## BaCdO2 (C2/m), at 300 K
ML-DFT-r2SCAN results
median speed (heat carriers): 2.11 km/s

## Ba3Y2Zr3Sc4Te18 (P-1)
ML-DFT-r2SCAN results
density: 5.15 g/cm³